Approximate values from a learned model for real and hypothetical materials (not simulated directly):

Calculations on BaSe2Bi2 [#123] with ML-r2SCAN yield an electrical resistivity at 300 K of 65 uOhm cm.